Neural-network predictions for possibly hypothetical materials (not simulated directly)

ML-r2SCAN+rVV10 with HSE06 band edges predicts that Rh(001) on YPO4(100) (zircon structure) has a φ$_{Bn}$ of 4.1 eV.
ML-r2SCAN+rVV10 with HSE06 band edges predicts that the CoAl(110)/TiO$_{2}$(100) (rutile type) interface has a φ$_{Bn}$ of 0.3 eV.
ML-r2SCAN+rVV10 with HSE06 band edges predicts that Sr(111) on LaOCl(001) (matlockite structure) has a φ$_{Bn}$ of 0.5 eV.
ML-r2SCAN+rVV10 with HSE06 band edges gives the Mg(0001)/spinel-structured MgAl$_{2}$O$_{4}$(001) interface a φ$_{Bn}$ of 2.3 eV.
ML-r2SCAN+rVV10 with HSE06 band edges gives the Rh(111)/Ca-terminated orthorhombic perovskite-structured CaSnO$_{3}$(010) interface a φ$_{Bn}$ of 0.9 eV.
ML-r2SCAN+rVV10 with HSE06 band edges gives the Zr(0001)/rock salt-structured KCl(110) interface a φ$_{Bn}$ of 1.4 eV.
ML-r2SCAN+rVV10 with HSE06 band edges predicts that Os(0001) on NaF(110) (rock salt structure) has a φ$_{Bn}$ of 3.8 eV.
ML-r2SCAN+rVV10 with HSE06 band edges predicts that the Mg(0001)/rock salt-structured BaO(001) interface has a φ$_{Bn}$ of 0.6 eV.
ML-r2SCAN+rVV10 with HSE06 band edges gives the In(101)/orthorhombic perovskite-structured LaGaO$_{3}$(010) interface a φ$_{Bn}$ of 2.4 eV.
ML-r2SCAN+rVV10 with HSE06 band edges gives the Ir(001)/orthorhombic perovskite-structured YAlO$_{3}$(100) interface a φ$_{Bn}$ of 3.8 eV.
ML-r2SCAN+rVV10 with HSE06 band edges predicts that CoAl(110) on BaO(110) (rock salt structure) has a φ$_{Bn}$ of 0.6 eV.
ML-r2SCAN+rVV10 with HSE06 band edges predicts that the Ga(010)/scheelite-structured LiYF$_{4}$(101) interface has a φ$_{Bn}$ of 4.1 eV.
ML-r2SCAN+rVV10 with HSE06 band edges predicts that the TiAl(101)/rock salt-structured SrO(001) interface has a φ$_{Bn}$ of 1.0 eV.
ML-r2SCAN+rVV10 with HSE06 band edges gives Hf(0001) on Li3PO4(010) (lithiophosphate structure) a φ$_{Bn}$ of 3.1 eV.
ML-r2SCAN+rVV10 with HSE06 band edges predicts that the Ga(010)/B-type pentoxide-structured Nb$_{2}$O$_{5}$(100) interface has a φ$_{Bn}$ of 0.3 eV.
ML-r2SCAN+rVV10 with HSE06 band edges predicts that TiN(001) on PbWO4(101) (scheelite structure) has a φ$_{Bn}$ of 0.8 eV.